In place of calculations or measurements, all entries below give a machine-learned model's estimate of what the named method would yield. Some random noise has been added.

Property: binding energy (energy cost of separating the pair) for neutral defects; system: Na on Ge's site next to interstitial vanadium in rutile GeO2 (P42/mnm); ML-estimated hybrid DFT (HSE06) value: 7.2 eV.
Going by ML-estimated DFT (r2SCAN), the bulk-to-interface segregation energy for the Li interstitial at the junction of PtSi and Ge(110) (remark: an idealized interface) should be about -1.0 eV.
Note on the In_Ge-La_Ge associate in germanium (Ge): pairing energy (energy released on pairing) for neutral pair from neutral constituents with ML-estimated hybrid DFT (HSE06) is 0.8 eV.
For the association energy for neutral pair from neutral constituents (positive if bound) for gallium incorporated on the silicon sublattice adjacent to gallium incorporated on the silicon sublattice (GaSi–GaSi) in zinc-blende SiGe (F-43m, an ordered alloy), the ML-estimated hybrid DFT (HSE06) value is about 0.18 eV.
The relaxed work of separation for Ag(111) deposited over N at a dose of 1.0e15 cm^-2 on baddeleyite-structured ZrO$_2$(111) (remark: not checked against measurements), according to ML-estimated DFT (r2SCAN), is 0.1 J/m2.
Q: What is the ML-estimated r²SCAN+rVV10 separation energy per unit area (after relaxation, impurity kept on the side that minimizes the energy) for the Nb(110)/tetragonal zirconia-structured ZrO$_2$(101) boundary decorated with a sheet density of 4.4e14 F atoms per cm² (remark: this method failed a lab check: a work of adhesion's change between two substrates)? A: about 1.28 J/m2.
The pairing energy (neutral pair from neutral constituents, positive = bound) for the (Au_i–Sn_Ge) defect complex in Ge, according to ML-estimated hybrid DFT (HSE06), is about 0.3 eV.
Result for Cu at an interstitial site sitting between the a-SnO$_2$ film and the Si(100) surface (remark: an idealized interface; a learned potential made the glass), ML-estimated DFT (r2SCAN) level, interfacial segregation energy: -0.3 eV.
Using ML-estimated DFT (r2SCAN), we find that the segregation energy per dopant atom for a substitutional C atom at the interface that SiGe(100) forms with Li (bcc) (remark: an idealized interface) is -0.7 eV.
Within the ML-estimated hybrid DFT (HSE06) approximation, the trapping energy (energy released when the neutral cluster binds one more neutral interstitial) for a vacancy with two S on neighbouring lattice sites in Si with a single Zr interstitial attached takes the value 2.93 eV.
With exchange and correlation described by ML-estimated DFT (r2SCAN), the segregation energy for a single Mo interstitial at the boundary between Ge(100) and a film of Tl (remark: an idealized interface) is -1.1 eV.
Estimated interface segregation energy (referenced to the dopant inside the semiconductor, negative if the best interface site attracts it) for an extra Cr atom between lattice sites at the interface between NiGe and Si(110) (remark: an idealized interface) (ML-estimated DFT (r2SCAN)): about -2.15 eV.
Within the ML-estimated hybrid DFT (HSE06) approximation, the stepwise interstitial binding energy for the Ni_i defect attached to the vacancy-centred Be3V cluster in diamond cubic elemental silicon (Fd-3m) (remark: all defects neutral) takes the value about 1.4 eV.
For TiN(001) on Al-ended V$_2$AlC(0001) with N at a coverage of 0.55 ML where the two meet (remark: not checked against measurements), the relaxed separation work expected from ML-estimated DFT (r2SCAN) is about 1.6 J/m2.
Our ML-estimated DFT (r2SCAN) estimate of the interface segregation energy (lowest-energy interface site minus semiconductor bulk site) for the O interstitial at the interface between VNi$_3$ and Si(110) (remark: an idealized interface) is about -0.7 eV.
Density functional theory with ML-estimated hybrid DFT (HSE06) puts the binding energy (isolated defects minus complex) for neutral pair from neutral constituents for the N_Ge–Ta_Ge complex in zinc-blende Si0.5Ge0.5 (ordered alloy) at 1.07 eV.
System: the Nb$_3$Ge/Si(111) interface with a substitutional B atom (remark: an idealized interface); functional: ML-estimated DFT (r2SCAN); interface segregation energy: -0.99 eV.
